Learned estimates of DFT results for possibly hypothetical materials.

ML-r2SCAN+rVV10 run on amorphous Sn56Ga27In17 oxide (remark: a learned potential made the glass) finished: per-atom formation energy = -1.8 eV atom⁻¹
an ML model of a dielectric-dependent hybrid with spin–orbit coupling run on β-Ga0.75Al1.25O3/β-Ga1.25Al0.75O3 interface, pseudomorphic on β-Al0.25Ga1.75O3(010) (remark: this method failed a lab check) finished: valence band offset Ev(β-Al1.25Ga0.75O3) − Ev(β-Al0.75Ga1.25O3) = -0.1 eV
ML-r²SCAN run on Mg14Al2TeO20 in P2/c finished: enthalpy of formation = -2.8 eV atom⁻¹
ML-HSE06 with spin–orbit coupling run on In0.625Al0.375As0.5625P0.4375/GaSb0.75As0.25 interface, pseudomorphic on GaSb(001) (remark: this method failed a lab check) finished: valence band offset Ev(In0.625Al0.375As0.5625P0.4375) − Ev(GaAs0.25Sb0.75) = -0.7 eV
ML-HSE06 run on P31Te69 glass (remark: a learned potential made the glass) finished: predicted bandgap without tail states = 1.2 eV
ML-r²SCAN run on HoCuO2 in P2_1/c, no. 14 finished: shear modulus of elasticity = 44 GPa
ML-r²SCAN run on Sr3Ga2MoO9 in P-3m1 finished: shear modulus of elasticity = 92 GPa
ML-HSE06 run on Ge9Se91 glass (remark: a learned potential made the glass) finished: predicted bandgap without tail states = 2.3 eV
ML-r²SCAN run on Sc4CS3 in C2/c, no. 15 finished: B0 = 111 GPa
ML-PBEsol run on Cr3C2 in P2_1/m, no. 11 finished: electrical resistivity at 300 K = 81 μΩ-cm
ML-DD-RSH-CAM run on HfS2 in P-3m1, F on S's site (remark: further charges may be stable) finished: (0/-) CTL above the VBM = 2.3 eV
ML-r²SCAN run on a-SiO2/a-HfO2 heterostructure with a ternary oxide interlayer of 50 cation% Ag and 50 cation% Gd (remark: a learned potential made the glass; this method failed a lab check; the HfO2 is largely crystalline) finished: Vt shift = -0.84 V